ML-r2SCAN+U predicts that the (100) surface plane of monoclinic ordered Na<sub>0.5</sub>Li<sub>0.5</sub>F<sub>2</sub> (space group P2<sub>1</sub>/c) (from the bulk band edges) has a valence band maximum below the vacuum level of 9.00 eV. ML-r2SCAN+U predicts that the (100) surface plane of monoclinic RbYMnWO<sub>6</sub> (space group P2<sub>1</sub>) (from the bulk band edges) has a valence band maximum below the vacuum level of 2.66 eV. ML-r2SCAN+rVV10 predicts that the (201) surface plane of monoclinic C<sub>7</sub>H<sub>4</sub>AgNO<sub>5</sub> (space group P2<sub>1</sub>/c) (from the bulk band edges) has a valence band maximum below the vacuum level of 5.91 eV. ML-r²SCAN predicts that the (001) surface plane of monoclinic Sr<sub>2</sub>SbN<sub>3</sub> (space group C2/c) (from the bulk band edges) has a valence band maximum below the vacuum level of 4.16 eV. ML-r2SCAN+rVV10 gives the (010) surface plane of monoclinic In<sub>2</sub>TeS<sub>4</sub> (space group C2/m) (from the bulk band edges) a valence band maximum below the vacuum level of 5.44 eV. ML-r²SCAN predicts that the (0001) surface plane of rhombohedral RuCd<sub>2</sub>H<sub>6</sub> (space group R-3) (from the bulk band edges) has a valence band maximum below the vacuum level of 5.70 eV. ML-HSE gives the (001) surface plane of triclinic C<sub>30</sub>H<sub>28</sub>Zn<sub>2</sub>N<sub>6</sub>O<sub>10</sub> (space group P-1) (from the bulk band edges) a valence band maximum below the vacuum level of 6.55 eV. ML-HSE gives the (11-21) surface plane of trigonal Si<sub>2</sub>O(BO<sub>3</sub>)<sub>2</sub> (space group P321) (from the bulk band edges) a valence band maximum below the vacuum level of 9.53 eV. ML-HSE gives the (001) surface plane of orthorhombic SnS (space group Cmc2<sub>1</sub>) (from the bulk band edges) a valence band maximum below the vacuum level of 5.03 eV. ML-r2SCAN+U predicts that the (110) surface plane of cubic Ba<sub>2</sub>FeWO<sub>6</sub> (space group Fm-3m) (from the bulk band edges) has a valence band maximum below the vacuum level of 4.80 eV. ML-r²SCAN predicts that the (001) surface plane of monoclinic Li<sub>4</sub>SO<sub>5</sub> (space group C2/c) (from the bulk band edges) has a valence band maximum below the vacuum level of 5.76 eV. ML-HSE predicts that the (2-1-12) surface plane of trigonal K<sub>6</sub>OCl<sub>4</sub> (space group P-31m) (from the bulk band edges) has a valence band maximum below the vacuum level of 3.53 eV. ML-r²SCAN predicts that the (120) surface plane of orthorhombic Au<sub>2</sub>MgSiS<sub>4</sub> (space group Pmn2<sub>1</sub>) (from the bulk band edges) has a valence band maximum below the vacuum level of 5.55 eV. ML-HSE gives the (110) surface plane of triclinic FeIn<sub>2</sub>Te<sub>3</sub>Se (space group P1) (from the bulk band edges) a valence band maximum below the vacuum level of 5.70 eV. ML-HSE predicts that the (0001) surface plane of trigonal YCoTeO<sub>6</sub> (space group P-31c) (from the bulk band edges) has a valence band maximum below the vacuum level of 6.20 eV. ML-HSE gives the (101) surface of KLaTeO5 (space group Pnma) (from the bulk band edges) a valence band maximum below the vacuum level of 6.22 eV.